Surrogate-model predictions for real and hypothetical materials (not calculations):

With ML-r2SCAN meta-GGA, we obtain for Au5Ti (space group C2/m) an energy of formation of -0.21 eV/atom. Calculations on Al5Ba2La28Mn7Zn10 (space group C2/c) with ML-r2SCAN meta-GGA yield an energy of formation of -0.17 eV/atom.